Values estimated by a neural network for real and hypothetical materials.

We ran ML-RPBE on the (010) face of orthorhombic BiGe3Se4 [Pmn21, orthorhombic] and found that its adsorption energy of H by RPBE is 0.32 eV.

When the (001) face of tetragonal Ni5Fe3 [P4/mmm, tetragonal] is calculated with ML-RPBE, the adsorption energy of CH3 by RPBE is 0.70 eV.

We ran ML-RPBE on the (100) surface of Th3TaSi2 [Fmm2] and found that its adsorption energy of OH by RPBE is -1.91 eV.

When the (102) face of tetragonal Be7Sn8GeAs16 [I-4, tetragonal] is calculated with ML-RPBE, the adsorption energy of H by RPBE is -0.38 eV.

We ran ML-RPBE on the (001) face of tetragonal TiW2Nb2Ni14Te [P-4m2, tetragonal] and found that its adsorption energy of H by RPBE is -0.12 eV.

We ran an ML model of the study of adsorption in HSE06 (starting from r2SCAN's structures) on the (001) face of tetragonal MnN4 [I41/amd, tetragonal] and found that its adsorption energy of H by HSE06 is -0.04 eV.

When the (102) face of monoclinic Hf8Nb3Mo3C9 [Pm, monoclinic] is calculated with an ML model of the study of adsorption in HSE06+D4 (starting from r2SCAN's structures), the adsorption energy of COOH by HSE06+D4 is -3.11 eV.

We ran ML-r²SCAN on the (100) face of orthorhombic Ru3Rh [Amm2, orthorhombic] and found that its adsorption energy of F by r2SCAN is -0.51 eV.

We ran ML-RPBE on the (010) face of monoclinic Si2TiN2 [C2/m, monoclinic] and found that its adsorption energy of H by RPBE is -0.34 eV.

When the (001) face of tetragonal Sr3CaMn2S8 [P4mm, tetragonal] is calculated with an ML model of the study of adsorption in HSE06 (starting from r2SCAN+rVV10's structures), the adsorption energy of O by HSE06 is 1.81 eV.

We ran an ML model of the study of adsorption in HSE06+D4 (starting from r2SCAN+rVV10's structures) on the (171) face of orthorhombic Ca3Mg2ZnTe15 [Cmmm, orthorhombic] and found that its adsorption energy of H by HSE06+D4 is 0.13 eV.

We ran an ML model of the study of adsorption in HSE06 (starting from r2SCAN's structures) on the (001) face of orthorhombic SrLa2O4 [Pnma, orthorhombic] and found that its adsorption energy of F by HSE06 is 0.54 eV.

We ran ML-RPBE on the (100) surface of CaAl10Ga2Cu5Rh [F-43m] and found that its adsorption energy of H by RPBE is -0.27 eV.

We ran ML-RPBE on the (001) face of orthorhombic Hf2ZnCuC4 [Pnma, orthorhombic] and found that its adsorption energy of Cl by RPBE is -1.36 eV.

When the (001) face of tetragonal Ag8Zn16InGa7S32 [I-42m, tetragonal] is calculated with an ML model of the study of adsorption in HSE06+D4 (starting from r2SCAN's structures), the adsorption energy of CO by HSE06+D4 is -0.43 eV.

We ran an ML model of the study of adsorption in HSE06 (starting from r2SCAN's structures) on the (20-21) surface of Hf6VAs2 [P-62m] and found that its adsorption energy of CO by HSE06 is -3.49 eV.

We ran ML-RPBE on the (100) surface of ErCo2Bi2 [P4/nmm] and found that its adsorption energy of H by RPBE is -0.44 eV.

We ran ML-r²SCAN on the (11-23) surface of Sc3YO6 [R-3] and found that its adsorption energy of NH3 by r2SCAN is -1.28 eV.

When the (130) face of orthorhombic Ca6PdAg5 [Cmmm, orthorhombic] is calculated with ML-r²SCAN, the adsorption energy of NH3 by r2SCAN is -0.75 eV.

We ran ML-RPBE on the (112) face of tetragonal SrNi2As2 [P4/nmm, tetragonal] and found that its adsorption energy of O by RPBE is 0.24 eV.

When the (10-10) surface of Zr4BeB7 [P-6m2] is calculated with an ML model of the study of adsorption in HSE06 (starting from r2SCAN's structures), the adsorption energy of H by HSE06 is -1.26 eV.

When the (001) surface of MgV10Cu7 [C2/m] is calculated with ML-r²SCAN, the adsorption energy of N by r2SCAN is 0.38 eV.

When the (011) surface of ZnNbN [Pm] is calculated with ML-r²SCAN, the adsorption energy of OH by r2SCAN is -1.76 eV.

When the (51-1) surface of Pd8Ge2Si [C2/m] is calculated with an ML model of the study of adsorption in HSE06 (starting from r2SCAN's structures), the adsorption energy of S by HSE06 is -1.15 eV.

We ran ML-RPBE on the (101) face of orthorhombic LaAgSn [Pnma, orthorhombic] and found that its adsorption energy of OH by RPBE is -1.68 eV.

When the (101) surface of Y4Sc3 [I4/mmm] is calculated with an ML model of the study of adsorption in HSE06+D4 (starting from r2SCAN's structures), the adsorption energy of Cl by HSE06+D4 is -3.44 eV.

We ran ML-r²SCAN on the (310) face of tetragonal RuAl14 [P42/mnm, tetragonal] and found that its adsorption energy of O by r2SCAN is -2.25 eV.

When the (310) face of monoclinic Th6PtC4 [C2/m, monoclinic] is calculated with ML-r²SCAN, the adsorption energy of H by r2SCAN is -0.99 eV.

We ran ML-RPBE on the (001) surface of CaNi35Zn22Sb6 [Cmmm] and found that its adsorption energy of CH3 by RPBE is 0.83 eV.

When the (110) face of tetragonal Ga2SiSe [I-42d, tetragonal] is calculated with an ML model of the study of adsorption in HSE06+D4 (starting from r2SCAN+rVV10's structures), the adsorption energy of S by HSE06+D4 is -0.67 eV.

We ran an ML model of the study of adsorption in HSE06 (starting from r2SCAN's structures) on the (010) surface of Zr5Te6 [Cmmm] and found that its adsorption energy of S by HSE06 is -1.53 eV.

When the (011) face of orthorhombic Ca4La6Sn4Sb5Rh6 [Immm, orthorhombic] is calculated with ML-r²SCAN, the adsorption energy of O by r2SCAN is -1.59 eV.